According to ML-r2SCAN+U+rVV10 shifted to the HSE06 gap, C₂H₁₄F₄Mo₂O₂Co (space group P-1, #2) has a Abbe number of 49.0.
At the ML-DFT (r2SCAN) level, Pr₃SiN₃Se₂ (space group R-3, #148) shows a volume of 20.2 Å³/atom.
At the ML-DFT (r2SCAN) level, ZrGaW (space group P4/nmm, #129) shows an elastic constant (C66) of 140.5 GPa.
According to ML-DFT (r2SCAN), the (010) surface plane of AgAlS₂ (silver thioaluminate) (space group Pna2₁, #33) has an estimated gap at face of 2.52 eV.
At the ML-DFT (r2SCAN) level, Ba₅LaCa₆ (space group Pm, #6) shows an absorption of a small sphere in water (700 to 1350 nm) of 7.80 μm²/μm³.
At the ML-hybrid DFT (HSE06) level, ScFe₂RhO₆ (space group C2/c, #15) shows a largest atomic moment of 3.77 μB.
At the ML-DFT (r2SCAN) level, Ba₂SmSbO₆ (space group P2₁/c, #14) (calculated at 300 K) shows a frequency below which heat is carried (50%) of 65.5 cm-1.
According to ML-DFT (r2SCAN), ZnGaSn₅ (space group P4/mmm, #123) has a highest plasma frequency of 8.24 eV.
According to ML-DFT (r2SCAN), YRuCu (space group I4/mmm, #139) (remark: probably metallic, and in good metals electrons carry most of the heat) has a minimum lattice thermal conductivity of 0.765 W/(m K).
At the ML-DFT (r2SCAN) level, ScTiCu₄In₂ (space group P4/mmm, #123) shows a mean interband ε2 from 800 to 2500 nm of 25.0.
At the ML-DFT (r2SCAN) level, Sr₆AgIn (space group I4/mmm, #139) (remark: probably metallic, and in good metals electrons carry most of the heat) shows a minimum lattice thermal conductivity of 0.292 W/(m K).
According to ML-r2SCAN + SOC, Sc₂TeS₂ (space group Immm, #71) has a conduction spin splitting of 0.0 meV.
According to ML-r2SCAN+rVV10 with HSE06 band edges, an orthorhombic IrGe(011) contact on orthorhombic LaRhO₃(110) (remark: this method failed a lab check) has a hole barrier of 1.21 eV.
At the ML-DFT (r2SCAN) level, PdPtY₆ (space group Fmmm, #69) shows a rms Fermi velocity of 2.78 ×10⁵ m/s.
According to ML-DFT (r2SCAN), Li₄Tb₁₂Tl₂Zn₉Pt₃ (space group Pmm2, #25) has an interband ε2 (1 eV) of 38.3.
At the ML-r2SCAN+rVV10 level, Fd-3m LaRu2(111) on P63/mcm Sc5Ge3(0001) shows a contact potential of -0.35 eV.